Rough figures, taken from calculations and perturbed at random

formula  space group  system  method  binding energy (Al_Hf¹⁻ + Sr_Hf²⁻ ⇌ (Al_Hf–Sr_Hf)³⁻, positive means attraction) [eV]
HfO2  Pca21  Al on Hf's site next to Sr on Hf's site  approximate HSE06 hybrid DFT  -0.02